Learned estimates of DFT results for possibly hypothetical materials (not simulated directly).

Ge(001)/TiSe interface
functional: ML-r²SCAN with HSE06 band edges
remark: this method failed a lab check
Schottky barrier Φn: 0.67 eV

GaN(000-1)/MgEr interface
functional: ML-r²SCAN with HSE06 band edges
remark: this method failed a lab check; 4f levels left out
Schottky barrier Φn: 0.27 eV

AlGaN2(000-1)/PtBi2 interface
functional: ML-r²SCAN with HSE06 band edges
remark: this method failed a lab check
Schottky barrier Φn: 2.81 eV

AlGaN2(0001)/CoSi interface
functional: ML-r²SCAN with HSE06 band edges
remark: this method failed a lab check
Schottky barrier Φn: 1.66 eV

GaN(000-1)/HfSi interface
functional: ML-r²SCAN with HSE06 band edges
remark: this method failed a lab check
Schottky barrier Φn: 0.50 eV

Si(001)/VP interface
functional: ML-r²SCAN with HSE06 band edges
remark: this method failed a lab check
Schottky barrier Φn: 0.54 eV

AlN(000-1)/CuS2 interface
functional: ML-r²SCAN with HSE06 band edges
remark: this method failed a lab check
Schottky barrier Φn: 3.49 eV

GaN(000-1)/ZrW2 interface
functional: ML-r²SCAN with HSE06 band edges
remark: this method failed a lab check
Schottky barrier Φn: 0.42 eV

β-Ga2O3(100)/Er2Pt interface
functional: ML-r²SCAN with HSE06 band edges
remark: this method failed a lab check; 4f levels left out
Schottky barrier Φn: 0.02 eV

β-Ga2O3(100)/Ru2P interface
functional: ML-r²SCAN with HSE06 band edges
remark: this method failed a lab check
Schottky barrier Φn: 0.78 eV

Cd2SeTe(110)/VN interface
functional: ML-r²SCAN with HSE06 band edges
remark: this method failed a lab check
Schottky barrier Φn: 0.01 eV

Ga2AsP(001)/NiAs2 interface
functional: ML-r²SCAN with HSE06 band edges
remark: this method failed a lab check
Schottky barrier Φn: 1.24 eV

ZnTe(110)/Ta3Sn interface
functional: ML-r²SCAN with HSE06 band edges
remark: this method failed a lab check
Schottky barrier Φn: 1.15 eV

ZrB12 on ZnTe(110)
functional: ML-r²SCAN with HSE06 band edges
remark: this method failed a lab check
Schottky barrier Φn: 0.88 eV

AlN(10-10)/Zr5Ge3 interface
functional: ML-r²SCAN with HSE06 band edges
remark: this method failed a lab check
Schottky barrier Φn: 2.39 eV

TiFe on 4H-SiC(0001)
functional: ML-r²SCAN with HSE06 band edges
remark: this method failed a lab check
Schottky barrier Φn: 1.13 eV